Estimates for ideal, clean interfaces

At the ML-r²SCAN+rVV10 level, the P2_1/c ZnAs2(100)/Cmc2_1 Ca3Ti2O7(100) interface shows a work of separation of 0.69 J/m^2.

At the ML-r²SCAN+rVV10 level, P3121 GeO2(10-10) on P63/mmc K3P(0001) shows a work of separation of 1.54 J/m^2.

According to ML-r²SCAN+rVV10, the Fm-3m AgBr(100)/P4_2/mnm MgSb2O6(100) interface has a work of separation of 0.5 J/m^2.

At the ML-r²SCAN+rVV10 level, the Fm-3m NdSe(100)/P4/mmm BaNb4O6(100) interface shows a work of separation of 2.26 J/m^2.

According to ML-r²SCAN+rVV10, the Fm-3m Au(111)/F-43m GaSb(100) interface (remark: this method failed a lab check: work of separation) has a work of separation of 1.38 J/m^2.

According to ML-r²SCAN+rVV10, the P6_3/mmc LiNbO2(0001)/I-42d SiO2(101) interface has a work of separation of 1.52 J/m^2.

At the ML-r²SCAN+rVV10 level, Fd-3m HfW2(100) on Im-3m Nb(110) shows a work of separation of 4.53 J/m^2.

At the ML-r²SCAN+rVV10 level, the P-3m1 Ni2In3(10-10)/Pm-3m CoAl(110) interface shows a work of separation of 2.69 J/m^2.

At the ML-r²SCAN+rVV10 level, Sn(100)/tungsten carbide-type MoC(10−11) (remark: this method has passed no lab check, and failed one on pairs that react) shows a work of separation of 2.47 J/m^2.

According to ML-r²SCAN+rVV10, the Fm-3m Co2MnSi(211)/F-43m CuCl(100) interface (remark: this method failed a lab check: work of separation) has a work of separation of 1.69 J/m^2.

According to ML-r²SCAN+rVV10, the R-3 CaSnF6(01-12)/Pnna BiTaO4(010) interface has a work of separation of 0.2 J/m^2.

According to ML-r²SCAN+rVV10, the Pnma IrGe(011)/Fm-3m Ni(110) interface has a work of separation of 3.61 J/m^2.

At the ML-r²SCAN+rVV10 level, Pt3Sn(111) on RuSi(110) (caesium chloride structure) (remark: this method has passed no lab check, and failed one on pairs that react) shows a work of separation of 3.17 J/m^2.

At the ML-r²SCAN+rVV10 level, the P6_3/mmc Mg(0001)/R-3m RbLaO2(0001) interface (remark: this method failed a lab check: work of separation) shows a work of separation of 0.24 J/m^2.

According to ML-r²SCAN+rVV10, the I4/mcm CuAl2(110)/I-43d Y2C3(110) interface has a work of separation of 2.2 J/m^2.

At the ML-r²SCAN+rVV10 level, the Fm-3m Rh(111)/Imm2 Cu2SnTe3(101) interface shows a work of separation of 2.04 J/m^2.